Surrogate-model predictions

Task: estimate the surrogate r2SCAN+rVV10 result for Nb₃Sn(111) (Pm3̄n) with an Au(111) (Fm3̄m) overlayer.
Answer: W_sep 3.32 J/m²

Q: What does surrogate r2SCAN+rVV10 give for ZrO₂(110) (Fm3̄m) with a PbSe(110) (Fm3̄m) overlayer?
A: The W_sep is 0.78 J/m².

Task: estimate the surrogate r2SCAN+rVV10 result for P63/mcm Zr5Si3(10-10) on Pnma Pd3B(001).
Answer: W_sep 4.19 J/m²

Task: estimate the surrogate r2SCAN+rVV10 result for R-3m LiPb(11-20) on P63/mcm Ti5Si3(10-11).
Answer: W_sep 1.89 J/m²